SrGeN2 (Pna21), Ge on Sr's site by ML-DD-RSH-CAM (remark: further charges may be stable) → transition level above valence band (+1/0) 1.44 eV
P21/m Nb2Se3(10-1) on Pm-3m BaSnO3(110) by ML-r2SCAN+rVV10 (remark: this method failed a lab check) → work of separation 0.79 J/m²